# Predictions of a model fitted to DFT for known or invented materials

ML-r2SCAN gives rhombohedral YNbO3 in R32 an electronic contribution to the dielectric constant from r2SCAN of 7.27.
ML-HSE06 gives Ba4CaSi5S15 in Cmm2 an electronic part of the relative permittivity (εel) of 4.27.
ML-r2SCAN and HSE06 gives monoclinic KEuW2O8 in C2/c an electronic part of the relative permittivity (εel) of 3.84.
ML-HSE06 gives monoclinic CuNbF6·4H2O in P2_1/c an electronic part of the relative permittivity (εel) of 2.24.
ML-PBEsol+U gives monoclinic Cd2Co(BO3)2 in C2/m an electronic part of the relative permittivity (εel) of 3.99.
ML-r2SCAN predicts that hexagonal W3ZrSe8 in P-6m2 has an electronic contribution to the dielectric constant from r2SCAN of 12.2.
ML-HSE06 gives monoclinic GdLuGaInSe6 in P2_1 an electronic part of the relative permittivity (εel) of 6.95.
ML-HSE06, on the structure from r2SCAN+U predicts that monoclinic CsLaGe2O6 in C2/c has an electronic part of the relative permittivity (εel) of 3.04.